These calculated values have been blurred a little, so none is exact

According to approximate HSE06, the S-on-N substitution adjacent to a single Ca atom replacing Ga in alpha-GaN has a binding energy when E_F lies at mid-gap of 0.29 eV.
At the approximate HSE06 level, the Ge_Al-Hf_Al complex in wurtzite AlN shows an energy lowering upon pairing, Ge_Al(-1) + Hf_Al(0) → Ge_Al–Hf_Al(-1) of 1.31 eV.
According to approximate HSE06, B at a site normally held by Be in the first coordination shell of F at a site normally held by O in wurtzite BeO (remark: B_Be–F_O can rearrange into a lower defect) has a binding energy (positive if they attract) (between neutral defects) of 3.07 eV.
At the approximate HSE06 level, substitutional Sc on the Hf site directly beside Si at a site normally held by Hf in ferroelectric orthorhombic HfO2 shows a fixed-charge binding energy for Sc_Hf(-1) + Si_Hf(-1) → Sc_Hf–Si_Hf(-2) of -0.02 eV.
At the approximate HSE06 level, the Ga-on-Sn substitution and Ga substituting for Sn side by side in tetragonal SnO shows a pair binding energy (Ga_Sn(+1) + Ga_Sn(+1) → Ga_Sn–Ga_Sn(+2)) of 0.49 eV.
At the approximate HSE06 level, a S atom occupying a P site next to a vacant P site in zinc-blende InP (remark: the host may rearrange around S_P–v_P(0)) shows a neutral-state association energy of 1.09 eV.
At the approximate HSE06 level, Ga on Si's site next to Mg on Si's site in α-quartz SiO2 (P3221) (remark: Ga_Si–Mg_Si(-3) may not be converged) shows a binding energy (positive if they attract) (Ga_Si(-1) + Mg_Si(-2) → Ga_Si–Mg_Si(-3)) of -1.87 eV.
According to approximate HSE06, the nearest-neighbour pair of the P-on-S substitution and one Cl atom in place of a host S atom in bulk 2H-MoS2 has a neutral-state association energy of 1.41 eV.